Throughout this document, values are a machine-learned model's estimates of what the named functional would produce, not calculations or measurements. Some random noise has been added.

Checked the surrogate r2SCAN+rVV10 relaxed separation energy per unit area for a layer of Pb(111) on a substrate of NaCl(001) with an amount of C equivalent to 1.25 ML sandwiched between them (remark: this method failed a lab check: a work of adhesion's change between two substrates) and got about 0.3 J/m2.
The surrogate DFT-HSE06 data give the pair binding energy (neutral pair from neutral constituents, positive if bound) for a substitutional H dopant neighboring an interstitial Cu atom in Ge as 2.6 eV.
Here the energy of segregation (dopant at the optimal interface site minus dopant in the semiconductor) for an interface between VIr and Si(111) containing a single Mo interstitial (remark: an idealized interface) is given by surrogate DFT-r2SCAN as -2.2 eV.
Surrogate DFT-HSE06 binding energy (positive if they attract) (between neutral defects) for interstitial Fe next to a vacant Zr site (Fe_{i}–Va_{Zr}) in monoclinic ZrO2 (#14): 8.4 eV.
The surrogate DFT-HSE06 result for the total binding energy (neutral cluster relative to all its separate neutral parts, positive if bound) of the vacancy-centred Sn3NV cluster in Si-I is 4.82 eV.
If surrogate DFT-HSE06 is used for the Ni_Si–Wᵢ complex in zincblende SiGe (an ordered alloy), the resulting E_bind (neutral defects, positive = bound) is 2.19 eV.
The surrogate DFT-r2SCAN data give the interfacial segregation energy for an extra C atom between lattice sites at the SiGe(001) face beneath a layer of Ti (remark: an idealized interface) as -2.8 eV.
The value we adopt for the surrogate DFT-HSE06 binding energy (positive if they attract) (between neutral defects) of Ta on Si's site next to interstitial Hf in zinc-blende SiGe (F-43m, an ordered alloy) is 1.86 eV.
The value we adopt for the surrogate DFT-HSE06 binding energy (positive if they attract) (between neutral defects) of hafnium at the zirconium position paired with the nitrogen interstitial (Hf_Zr–N_i) in monoclinic ZrO2 (#14) is 1.4 eV.
Our surrogate r2SCAN+rVV10 estimate of the interfacial work of separation for AgMg(110)/IrO$_{2}$(100) with C at a coverage of 3/4 ML between film and substrate (remark: this method has passed no lab check, and failed one on pairs that react) is 2.8 J/m2.
Surrogate DFT-r2SCAN predicts the solute segregation energy (energy with the dopant at its preferred interface site less that with it in the semiconductor) for the vanadium interstitial where Yb meets Ge(111) (remark: an idealized interface) to be -2.6 eV.
In this work, the Eb (neutral defects, energy released on pairing) for a La_{Si}-Zn_{Ge} pair in zincblende SiGe (ordered arrangement of the alloy atoms) at the surrogate DFT-HSE06 level is 1.68 eV.
Question: For In on Ga's site next to interstitial Mn in wurtzite GaN (P63mc), what is the pairing energy (> 0 is attractive) for neutral pair from neutral constituents in surrogate DFT-HSE06? Answer: 0.9 eV.
In the case of the Al(111)/Zr-terminated ZrB$_{2}$(0001) junction incorporating N at a coverage of 0.89 ML (remark: this method has passed no lab check, and failed one on pairs that react), the interfacial work of separation from surrogate r2SCAN+rVV10 is 3.55 J/m2.
In this work, the segregation energy (minimum dopant energy over interface sites minus its energy within the semiconductor) for the Ta_i defect at the interface between V$_{2}$Ga$_{5}$ and SiGe(001) (remark: an idealized interface) at the surrogate DFT-r2SCAN level is -1.5 eV.
